Calculated results with some random noise added

Calculations on the Hf_Si substitutional defect directly beside the N-on-O substitution in alpha-quartz SiO2 (P3221) with approximate HSE06 yield a ε(+1/0) above the valence band maximum of 1.68 eV.

With approximate HSE06, we obtain for a complex of Be substituting for Ga and a Fe_Ga substitution in beta-Ga2O3 (C2/m) a -1/-2 thermodynamic level (from VBM) of 3.98 eV.